These calculated values have been blurred a little, so none is exact.

[approximate r2SCAN (VASP, on a learned potential's structure, cutoff ev: 450, mesh ang: 32, semicore: True)] The E_seg per defect for the S-decorated Ru (10-13) grain boundary (interstitial site 1 + loose substitutional site) is -1.7 eV.
Our approximate r2SCAN meta-GGA estimate of the E_seg per defect for a Σ11(113) Co grain boundary with B segregated to interstitial site 1 is about -1.8 eV.
Using approximate r2SCAN meta-GGA, we find that the E_seg per defect for a (10-12) grain boundary in Ru with O in hole 1 and O in hole 2 is -1.42 eV.
Approximate r2SCAN (Ansatz, mesh ang: 32) E_seg per defect for the O-doped Co Σ27(115) grain boundary (interstitial site 1): about -1.02 eV.
Our approximate r2SCAN (Ansatz, on a learned potential's structure, mesh ang: 48) estimate of the E_seg per defect for the Ru (21-30) grain boundary with O at interstitial site 1 is -1.89 eV.
Property: E_seg per defect; system: a Σ11(113) Co grain boundary with H segregated to interstitial site 1; approximate r2SCAN (Ansatz) value: about 0.00 eV.
This section concerns a Σ11(113) Co grain boundary with C segregated to interstitial site 1, whose E_seg per defect in approximate LDA (VASP, mesh ang: 32) is about -0.16 eV.
Q: What is the approximate r2SCAN meta-GGA E_seg per defect for the (110) twist grain boundary (Σ = 3) of Cu with C inserted interstitially in cavity 1? A: -0.65 eV.
If approximate r2SCAN meta-GGA is used for a Σ = 5 (310) CSL boundary in Mo containing one tight-site vacancy per 3-fold cell, the resulting E_seg per defect is -0.2 eV.
Question: For the Ir Σ9(221) GB with two S interstitials (sites 1 and 2), what is the E_seg per defect in approximate r2SCAN (VASP, on a learned potential's structure, coarse mesh)? Answer: -1.9 eV.
[approximate r2SCAN (VASP, on a learned potential's structure, cutoff ev: 450, mesh ang: 32)] The E_seg per defect for a Σ11(332) grain boundary in iridium with chlorine replacing the host atoms at the most spacious and most crowded sites is -2.85 eV.
The entry for a (10-13) GB in Ru (configuration 2) with S substituting for Ru at the compressed site records the approximate r2SCAN meta-GGA E_seg per defect as about -2.3 eV.
For a Σ11(332) grain boundary in Cu with O in hole 1, the E_seg per defect expected from approximate r2SCAN meta-GGA is about -0.8 eV.
Result for the (110) twist grain boundary (Σ = 3) of Mo with N inserted interstitially in cavity 1, approximate r2SCAN (Ansatz, on a learned potential's structure, mesh ang: 32) level, E_seg per defect: -1.0 eV.
Going by approximate r2SCAN (VASP, on a learned potential's structure, coarse mesh), the E_seg per defect for W Σ11(332) GB + O_i (site 3) + H_W (loose site) should be about -1.66 eV.
Note that the approximate r2SCAN meta-GGA E_seg per defect for a (10-12) Ru grain boundary containing one O atom in each of interstitial voids 1 and 2 is -2.13 eV.
Result for a Σ = 5 (210) boundary in cobalt containing sulfur in interstitial void 1, approximate r2SCAN (Ansatz, mesh ang: 32) level, E_seg per defect: -2.16 eV.
Method: approximate r2SCAN meta-GGA; property: E_seg per defect; structure: a Σ9(221) grain boundary in Cu with C at interstitial sites 1 and 3, O at the loose substitutional site and S at the tight substitutional site; value: -0.6 eV.
